Estimates, from a fitted model

# ML-estimated lattice parameter a [nm]; ML-estimated average atomic volume [Å³]; ML-estimated bulk modulus [GPa]; ML-estimated thermal conductivity κ [W/(m K)]
Ti₄YbBaN₇ [P6₃mc] is 0.576 12.2 175 4.9
HoTb4Cu3O12 [Im-3] is 0.64 12.0 160 2.6
Pb₄RbIO₄ [P4/n] is 0.85 25 20.4 0.8
SmMnCu [P6/mmm] is 0.69 19.6 66 3.6
Ba3LaFeO6 [R-3c] is 0.84 17.1 96 1.5
ZnGeSb2 [F-43m] is 0.612 28 57 7.6
Ru₀.₂Au₀.₈ [Fm-3m] is 0.545 16.2 178 23
SnSb₁.₉₃Bi₀.₀₇Te₄ [R-3m] is 0.429 32 32.8 0.71
H5GeC4SO3F3 [R-3] is 1.09 11.9 10.2 1.3
SrCuOTe [P4/nmm] is 0.407 21 54 12
Ti₄Yb₂Sr₆O₁₇ [P6₃/mmc] is 0.570 13.0 146 2.7
Al₁.₉₈Cr₀.₀₂O₃ [R-3c] is 0.498 8.5 252 27
CoKCl₃ [P6₃/mmc] is 0.68 24 22.0 1.2
AgYS0.6O1.4 [R-3m] is 0.381 15.9 98 2.2
Sn₂Sr₅O₁₀ [P6₃/mmc] is 0.509 14.8 120 2.6
Sc0.66V0.34N0.86O0.13 [Fm-3m] is 0.475 10.8 200 6.9
Ni7Te6Br2O18 [R-3] is 0.86 15.0 54 2.1
RhNiP [P-62m] is 0.497 11.9 203 17
Ga₁₀Os₂Ca [P4₂/nnm] is 0.84 18.0 95 5.0
Cd₃Na₂SiAs₄ [I4/mmm] is 0.520 24 44.3 1.4
Mg₃H₂Se₂O₁₀ [P4₃2₁2] is 0.67 11.4 62 2.8
ordered Ga₀.₈₇₅In₀.₁₂₅Sb [F-43m] is 0.66 29 56 9
Ti₀.₈₈Zr₀.₁₂Ni₁.₀₁Sn [F-43m] is 0.609 17.5 126 7.1
NdLiSe₂ [R-3m] is 0.420 24 42.0 1.9